At the ML-PBE0 level, thulium gallium garnet (Tm3Ga5O12) shows a static dielectric constant ε0 of 13.1.

At the ML-r2SCAN+rVV10 level, the (120) surface of Ba2ZnAs2 [Ibam] shows a γ_surf of 0.62 J m⁻².

According to ML-r2SCAN+rVV10, intermetallic Re3Bi3Pt7 [P-3m1] has a shear elastic modulus of 40.0 GPa.

According to ML-r2SCAN, Al2O3 with an Ir3In metal gate (remark: a learned potential made the glass; this method failed a lab check) has a WF_eff of 4.41 eV.

At the ML-r2SCAN with HSE06 band edges level, N_{C} in KB5C [P4mm] (Δμ at the growth limit of lowest defect ΔHf) (remark: further charges may be stable) shows a formation energy (EF = Eg/2) of 1.19 eV.

According to ML-r2SCAN+rVV10, amorphous Si21.4La12.3Ta2.5O56.1N7.7 (remark: a learned potential made the glass) has an energy of formation of -3.05 eV/atom.

According to ML-r2SCAN, the manganese hafnium niobium nitride MnHf2NbN5 [Cmcm] has an estimated electronic band gap of 0.00 eV.

According to ML-r2SCAN+U, Rb7Cr7GaMoO17 [P-1] has an estimated electronic band gap of 1.75 eV.